Provenance: each value below was estimated by a machine-learned model emulating the named method, and none was calculated or measured. Some random noise has been added.

In this work, the neutral-interstitial binding energy for a single Cl interstitial trapped by the dopant-decorated vacancy As4V in elemental silicon at the ML-predicted hybrid DFT (HSE06) level is about 1.22 eV.
The ML-predicted hybrid DFT (HSE06) data give the attachment energy (one extra neutral interstitial joining a neutral cluster, positive if bound) for the defect in diamond-cubic Ge (Fd-3m) made by adding the Co_i defect to a dopant-vacancy complex of composition SV as 2.9 eV.
Modelling Sr on the Ge site neighboring interstitial N in zinc-blende Si0.5Ge0.5 (F-43m, chemically ordered alloy) with ML-predicted hybrid DFT (HSE06), one finds that the binding energy (positive if they attract) (between neutral defects) is about 3.11 eV.
The binding energy (positive if they attract) (between neutral defects) for Zn on a lattice site next to C at an interstitial site in silicon-I, according to ML-predicted hybrid DFT (HSE06), is about 1.99 eV.
With the ML-predicted hybrid DFT (HSE06) functional, the binding energy of the added interstitial for diamond-cubic Ge (Fd-3m) containing an interstitial Ti atom attached to the Ga4V cluster (remark: all defects neutral) works out to about 1.86 eV.
For a Ca–Cu defect pair (Ca_Si–Cu_Si) in silicon, we find the ML-predicted hybrid DFT (HSE06) binding energy (positive if they attract) (between neutral defects) to be 1.9 eV.
In this work, the pairing energy (energy cost of separating the pair) for neutral pair from neutral constituents for Hf on Si's site next to Mg on Si's site in diamond cubic Si (Fd-3m) at the ML-predicted hybrid DFT (HSE06) level is about 1.9 eV.
